| compound | space group | case | method | remark | result |
|---|---|---|---|---|---|
| Ni2Pt9Ag | P4/mmm, No. 123 | - | ML-DFT (r2SCAN) | - | crystallographic density Dx 18.7 g/cm³ |
| Ta2Ti6In11SnN4 | Cmc2_1, No. 36 | - | ML-DFT (r2SCAN) | - | Debye temperature 310 K |
| Ni3B | Cmcm, No. 63 | - | ML-DFT (r2SCAN) | - | elastic modulus c11 318 GPa |
| AgBiCo2F8 | Cmmm, No. 65 | evaluated at temperature T = 300 K | ML-r2SCAN+U | - | median heat-carrier lifetime 2.32 ps |
| ThZrAs | P4/nmm, No. 129 | - | ML-r2SCAN+rVV10 | - | elastic modulus c33 175 GPa |
| Al12Ni6Ge | Im-3, No. 204 | - | ML-DFT (r2SCAN) | - | slope of ln(magnetic moment) vs. ln(volume) 2.67 |
| Ta19C20 | P4/m, No. 83 | - | ML-DFT (r2SCAN) | - | net magnetic moment μ 0.000 μB per atom |
| Sr2CuAl7 | P-4m2, No. 115 | - | ML-DFT (r2SCAN) | - | dielectric loss factor ε″ at 633 nm wavelength 30.3 |
| LaY3O6 | P21/m | - | ML-DFT (r2SCAN) | - | Fröhlich polaron coupling constant for holes 4.2 |
| KDy(ZrO3)2 (001) | C2/c, No. 15 | from the bulk band edges | ML-hybrid DFT (HSE06) | 4f levels left out | electron affinity (EA) 0.94 eV |
| Ba3Au2In9 | Immm, No. 71 | - | ML-DFT (r2SCAN) | - | minimum plasma frequency 2.92 eV |
| YPtP | P6_3/mmc, No. 194 | - | ML-DFT (r2SCAN) | - | rms band velocity at the Fermi level 5.78 ×10⁵ m/s |
| InFe2PdRu2C4 | I-4m2, No. 119 | - | ML-DFT (r2SCAN) | - | imaginary part of the interband dielectric function at 1.25 eV 29.0 |
| Sr10Hf2Cr4NiO23 | C2, No. 5 | - | ML-r2SCAN+U | - | pressure coefficient of the band gap dE_g/dP -2 meV/GPa |
| CaEu2Ag2 | R-3, No. 148 | - | ML-DFT (r2SCAN) | - | spin polarization at the Fermi level 30 % |
| LiScO2 | R-3m, No. 166 | - | ML-hybrid DFT (HSE06) | - | reflectance R (hν < Eg) 0.097 |
| La11Co4Ge6 | C2/m, No. 12 | - | ML-DFT (r2SCAN) | - | imaginary part of the interband dielectric function at 0.75 eV 30.9 |
| YMgNiAu | F-43m | - | ML-DFT (r2SCAN) | - | solar absorptance αs (opaque) 30.6 % |
| CoRuSiP | Pmc2_1, No. 26 | - | ML-DFT (r2SCAN) | - | elastic modulus c11 373 GPa |
| KS2O5(AsO4) | P212121 | - | ML-r2SCAN shifted to the HSE06 gap | - | direct absorption onset at α = 1 μm⁻¹ 6.25 eV |
| BaCdAgBi2 | R-3m | - | ML-DFT (r2SCAN) | - | crystallographic density Dx 8.11 g/cm³ |
| SrLa3Ga12Ag8Pt24 | Pm, No. 6 | - | ML-DFT (r2SCAN) | - | rms band velocity at the Fermi level 5.10 ×10⁵ m/s |
| KYSiS4 | P2_1, No. 4 | - | ML-r2SCAN with spin–orbit coupling | - | conduction band spin-splitting energy 0.2 meV |
| La3Pd3Cu2 | P-62m, No. 189 | - | ML-DFT (r2SCAN) | - | imaginary part of the interband dielectric function at 2 eV 12.4 |